Estimates for ideal, clean interfaces

{"compound": "Au(001)/TaSi2(10−11) (C40 structure) interface", "method": "ML-predicted r2SCAN+rVV10", "remark": "this method has passed no lab check, and failed one on pairs that react", "work of separation [J/m^2]": 2.86}
{"compound": "Ti3AlC2(0001) [P63/mmc] on an Ag(100) [Fm-3m] substrate", "method": "ML-predicted r2SCAN+rVV10", "work of separation [J/m^2]": 3.2}
{"compound": "Ba(110)/Ta-ended Ta2B(001) (CuAl2 structure) interface", "method": "ML-predicted r2SCAN+rVV10", "remark": "this method has passed no lab check, and failed one on pairs that react", "work of separation [J/m^2]": 1.91}
{"compound": "Ti5Te4(110) [I4/m] on a SrMg2Sb2(10-11) [P-3m1] substrate", "method": "ML-predicted r2SCAN+rVV10", "remark": "this method failed a lab check: work of separation", "work of separation [J/m^2]": 0.52}
{"compound": "Pm-3m KMgH3(110) on P-43m Cu3NbSe4(110)", "method": "ML-predicted r2SCAN+rVV10", "work of separation [J/m^2]": 0.96}
{"compound": "I41/amd Mo2N(100) on Fm-3m ScS(100)", "method": "ML-predicted r2SCAN+rVV10", "work of separation [J/m^2]": 1.7}
{"compound": "Ta5N6(0001) [P63/mcm] on a Hf2S(0001) [P63/mmc] substrate", "method": "ML-predicted r2SCAN+rVV10", "work of separation [J/m^2]": 2.78}
{"compound": "F-43m CdS(110) on I4/mmm Bi2O2Te(103)", "method": "ML-predicted r2SCAN+rVV10", "work of separation [J/m^2]": 0.6}
{"compound": "ThSe(100) [Fm-3m] on a Th(111) [Fm-3m] substrate", "method": "ML-predicted r2SCAN+rVV10", "work of separation [J/m^2]": 1.68}
{"compound": "TiSi2(001) [Fddd] on a Hf(10-11) [P63/mmc] substrate", "method": "ML-predicted r2SCAN+rVV10", "work of separation [J/m^2]": 3.95}
{"compound": "I4/mmm ZrAl3(101) on P63mc PbI2(0001) [4H polytype]", "method": "ML-predicted r2SCAN+rVV10", "remark": "this method failed a lab check: work of separation", "work of separation [J/m^2]": 0.58}
{"compound": "Im-3m Cr(110) on Ia-3 Lu2O3(110)", "method": "ML-predicted r2SCAN+rVV10", "remark": "this method failed a lab check: work of separation", "work of separation [J/m^2]": 1.66}
{"compound": "P63/mmc NiAs(10-11) on P-3m1 PtS2(0001)", "method": "ML-predicted r2SCAN+rVV10", "remark": "this method failed a lab check: work of separation", "work of separation [J/m^2]": 1.04}
{"compound": "R-3m Ti5Al2C3(0001) on Fm-3m Li2Te(111)", "method": "ML-predicted r2SCAN+rVV10", "remark": "this method failed a lab check: work of separation", "work of separation [J/m^2]": 1.17}
{"compound": "Bi4Se3(0001) [R-3m] on a MoTe2(0001) [P63/mmc] substrate", "method": "ML-predicted r2SCAN+rVV10", "remark": "this method failed a lab check: work of separation", "work of separation [J/m^2]": 0.31}
{"compound": "TiB(001) [Pnma] on a NaN3(11-20) [R-3m] substrate", "method": "ML-predicted r2SCAN+rVV10", "remark": "this method failed a lab check: work of separation", "work of separation [J/m^2]": 1.19}